| Compound | Symmetry | Method | Remark | Result |
|---|---|---|---|---|
| La5Ga3 | P63/mcm, hexagonal | ML-DFT (r2SCAN) | - | αV/3 at room temperature 13.4 10⁻⁶/K |
| R-3m MoB2(01-12) on R-3 ZnPdF6(01-12) | - | ML-r²SCAN+rVV10 with HSE06 band edges | this method failed a lab check | n-type SBH 0.80 eV |
| Sb(0001) on Ti2N(101) (anti-rutile structure) | - | ML-r²SCAN+rVV10 | this method failed a lab check | interface separation energy 1.94 J/m² |
| amorphous Ga8Ge32As28S32 | - | ML-r²SCAN+rVV10 | a learned potential made the glass | E 43.0 GPa |